| formula | functional | remark | result |
|---|---|---|---|
| MgS0.375Se0.625/GaAs0.9375Sb0.0625 on Al0.8125Ga0.1875P(001) | ML-HSE06 + spin-orbit coupling | this method failed a lab check | VBM of MgS0.375Se0.625 relative to GaAs0.9375Sb0.0625 -2.1 eV |
| In0.3125Al0.1875Ga0.5P/Ge heterostructure, coherently strained to (110)-oriented GaAs | ML-HSE06 + spin-orbit coupling | this method failed a lab check | VBM of In0.3125Al0.1875Ga0.5P relative to Ge -1.1 eV |